Estimated by a model fitted to DFT

estimated r²SCAN+rVV10 run on Fm3̄m Al(110)/Im3̄m Fe(100) junction finished: work of separation = 4.58 J/m²
estimated r²SCAN+rVV10 run on Fd-3m TiW(111) [bcc (111)] on Fd-3m LuIr2(111) finished: work of separation = 4.96 J/m²
estimated r²SCAN+rVV10 run on Fd3̄m ZrMo₂(110)/P4₂/mnm RuO₂(100) junction finished: work of separation = 5.74 J/m²
estimated r²SCAN+rVV10 run on P6₃/mmc NbSe₂(0001)/Pbcn Mo₂C(010) junction finished: work of separation = 1.98 J/m²